Learned estimates of DFT results for possibly hypothetical materials (not first-principles results).

Compound	Functional	Remark	n-type barrier height [eV]
Ti on SiGe(110)	ML-r2SCAN with HSE06 band edges	this method failed a lab check	0.58
MoPt$_{2}$Si$_{3}$/6H-SiC (0001) stack	ML-r2SCAN with HSE06 band edges	this method failed a lab check	1.42
YB$_{2}$/Ga$_{2}$AsP (001) stack	ML-r2SCAN with HSE06 band edges	this method failed a lab check	0.82
PtAl$_{2}$/InAs (001) stack	ML-r2SCAN with HSE06 band edges	this method failed a lab check	-0.37
MoB/ZnSe (001) stack	ML-r2SCAN with HSE06 band edges	this method failed a lab check	1.40
YZn$_{12}$/N-terminated diamond (110) stack	ML-r2SCAN with HSE06 band edges	this method failed a lab check	2.40
V$_{3}$Sn/4H-SiC (000$\bar{1}$) stack	ML-r2SCAN with HSE06 band edges	this method failed a lab check	1.39
ZrVSi/4H-SiC (0001) stack	ML-r2SCAN with HSE06 band edges	this method failed a lab check	1.32
Hf5Si3 on Si(111), with segregated Ir	ML-r2SCAN with HSE06 band edges	this method failed a lab check	0.47
AuCu$_{3}$/4H-SiC (000$\bar{1}$) stack	ML-r2SCAN with HSE06 band edges	this method failed a lab check	1.39
Ru2Si on 4H-SiC(000-1)	ML-r2SCAN with HSE06 band edges	this method failed a lab check	1.28
Nb$_{6}$C$_{5}$/Ga$_{2}$AsSb (001) stack	ML-r2SCAN with HSE06 band edges	this method failed a lab check	0.04
HfAl$_{3}$/GaP (001) stack	ML-r2SCAN with HSE06 band edges	this method failed a lab check	1.01
TiP/SiGe (001) stack	ML-r2SCAN with HSE06 band edges	this method failed a lab check	0.58
Ti2Ga on GaP(110)	ML-r2SCAN with HSE06 band edges	this method failed a lab check	1.07
ScIr/Si (001) stack, with Mo segregated at the interface	ML-r2SCAN with HSE06 band edges	this method failed a lab check	0.26
Ti$_{2}$Ga/AlGaN$_{2}$ (0001) stack	ML-r2SCAN with HSE06 band edges	this method failed a lab check	0.78
VCoSi/BeTe (001) stack	ML-r2SCAN with HSE06 band edges	this method failed a lab check	2.16
ZrOs$_{2}$/6H-SiC (0001) stack	ML-r2SCAN with HSE06 band edges	this method failed a lab check	0.79
ReB2 on N-terminated diamond(001)	ML-r2SCAN with HSE06 band edges	this method failed a lab check	3.07
ErS/AlGaN$_{2}$ (0001) stack	ML-r2SCAN with HSE06 band edges	this method failed a lab check; 4f levels left out	1.36
FeB4 on Ge(001)	ML-r2SCAN with HSE06 band edges	this method failed a lab check	0.58
V$_{3}$Ge/c-BN (110) stack	ML-r2SCAN with HSE06 band edges	this method failed a lab check	3.10
ScCu/β-Ga$_{2}$O$_{3}$ (001) stack	ML-r2SCAN with HSE06 band edges	this method failed a lab check	-0.10